Crystal & Space group & Theory & Cohesive energy [eV/atom] \\
\hline
Sn6O5Pd & Cmmm, no. 65 & ML-r2SCAN & 4.25 \\
V8Zn4GeRh4 & R3m, no. 160 & ML-r2SCAN & 4.37 \\